Surrogate-model predictions

Within ML-predicted HSE06, one C atom in an interstitial position next to Pd substituting for Si in diamond cubic Si in Fd-3m (remark: shallow levels aren't counted) is found to have a position of the +1/0 level above the VBM of 0.18 eV.
P on O's site next to a vacancy of O in α-quartz SiO2 was studied in ML-predicted HSE06 (remark: shallow levels aren't counted), where its energy of the 0/-1 transition above the valence band top equals 4.49 eV.
Within surrogate HSE06, In on interstitial sites, q = +3 in tetragonal ZrO2 is found to have a migration barrier of 2.16 eV.
The interstitial Mn atom in charge state 0 in GeO2 in P3121 (α-quartz) was studied in ML-HSE06, where its migration enthalpy equals 0.52 eV.
Be migration by the interstitial mechanism in GaSb in F-43m (zinc-blende, charge +2) was studied in surrogate r2SCAN, where its migration barrier equals 0.51 eV.
Within ML-estimated HSE06, interstitial chromium beside boron in place of one silicon atom in SiGe, ordered as zinc blende (the real alloy is random) is found to have a stabilization energy of the pair in B_Si(-1) + Cr_i(+2) → B_Si–Cr_i(+1) of 0.87 eV.
Within ML-estimated HSE06, a single Ti atom replacing Hf adjacent to an interstitial Cu atom in monoclinic HfO2 is found to have an energy released by the reaction Ti_Hf(-2) + Cu_i(-1) → Ti_Hf–Cu_i(-3) of -0.08 eV.
Within estimated HSE06, S on Ge's site next to Te on Ge's site in diamond-cubic Ge in Fd-3m (remark: shallow levels aren't counted) is found to have a +2/0 transition level relative to the CBM (downward) of 0.1 eV.